These calculated values have been blurred a little, so none is exact

approximate HSE06 predicts that the In vacancy directly beside substitutional Si on the Ga site in InGaZnO4 in P2/m (an ordered alloy) (remark: Si_Ga–v_In(+2) can rearrange into a lower defect; the host may rearrange around Si_Ga–v_In(+2); a lower state of Si_Ga–v_In(+2) may be missing; Si_Ga–v_In(+1) can rearrange into a lower defect; the host may rearrange around Si_Ga–v_In(+1); Si_Ga–v_In can rearrange into a lower defect) has a +2/+1 charge-state transition energy above the VBM of 0.59 eV. approximate HSE06 predicts that substitutional Zn on the Ga site and a vacancy left by a missing As atom side by side in zinc-blende GaAs (remark: the host may rearrange around Zn_Ga–v_As(-2)) has a 0/-2 ionization level above the VBM of 1.17 eV. approximate HSE06 gives Ti replacing a Hf atom paired with a H atom at an interstitial site in monoclinic HfO2 a position of the +1/0 level above the VBM of 3.34 eV. approximate HSE06 predicts that Y on the Al sublattice in the first coordination shell of the N_i defect in wurtzite AlN has a transition level above valence band (+2/+1) of 0.49 eV. approximate HSE06 gives a B_Si substitution next to substitutional C on the Si sublattice in 4H-SiC in P63mc a thermodynamic +1/0 level above the valence band of 0.34 eV. approximate HSE06 gives the nearest-neighbour configuration of one N atom in place of a host O atom and Ga on the Hf sublattice in HfZrO4 in Pc (an ordered alloy) a location of ε(+1/-2) above the valence band edge of 1.66 eV. approximate HSE06 predicts that a complex of Ge in place of one Si atom and a missing Si atom in Si-I has a ε(+1/0) − E_V of -0.28 eV. approximate HSE06 predicts that a nearest-neighbor pair of Mg in place of one Ga atom and substitutional Li on the Ga sublattice in wurtzite GaN (remark: the host may rearrange around Li_Ga–Mg_Ga(+1); the host may rearrange around Li_Ga–Mg_Ga(0)) has a transition level for +1/0 relative to the VBM of -0.2 eV. approximate HSE06 gives a C atom occupying a Si site next to F substituting for O in alpha-quartz SiO2 in P3221 a +1/0 level, VBM-referenced of 5.19 eV. approximate HSE06 gives a complex of substitutional P on the Si site and the V_O defect at nearest-neighbour separation in ZrSiO4 in I41/amd a +3/+1 thermodynamic level (from VBM) of 2.06 eV. approximate HSE06 gives the 1NN complex of Zn at a site normally held by Al with La at a site normally held by Al in α-Al2O3 (remark: La_Al–Zn_Al(+3) may not be converged; the host may rearrange around La_Al–Zn_Al(+2); the host may rearrange around La_Al–Zn_Al(+3)) a +3/+2 level relative to the VBM of -0.49 eV. approximate HSE06 gives one Si atom in place of a host La atom and an empty O lattice site side by side in hexagonal La2O3 in P-3m1 a thermodynamic -1/-2 level above the valence band of 5.02 eV. approximate HSE06 gives S in place of one O atom in wurtzite ZnO (remark: the host may rearrange around S_O(+2)) an energy of the +2/0 transition above the valence band top of -0.12 eV.